Estimated by a model fitted to DFT

[ML-predicted r²SCAN+rVV10] Fm-3m PtSn2(110) on P42/m PdS(101) (remark: this method failed a lab check: work of separation): work of interfacial separation = 1.41 J m-2
[ML-predicted r²SCAN+rVV10] hexagonal NdGa2(10-12) grown on cubic LaPt2(100): work of interfacial separation = 2.7 J m-2
[ML-predicted r²SCAN+rVV10] tetragonal Nb5Si3(100) grown on tetragonal CoSn2(101): work of interfacial separation = 2.82 J m-2
[ML-predicted r²SCAN+rVV10] F-43m ZnSe(110) on I4/mmm K2HgO2(001): work of interfacial separation = 0.24 J m-2